Estimated by a model fitted to DFT

{"compound": "cubic VN(100)/rhombohedral AgScO2(01-12) stack", "method": "ML-predicted r2SCAN+rVV10", "remark": "this method failed a lab check: work of separation", "work of separation [J/m²]": 1.23}
{"compound": "cubic Ta3Al2C(110)/rhombohedral GaF3(10-14) stack", "method": "ML-predicted r2SCAN+rVV10", "remark": "this method failed a lab check: work of separation", "work of separation [J/m²]": 2.26}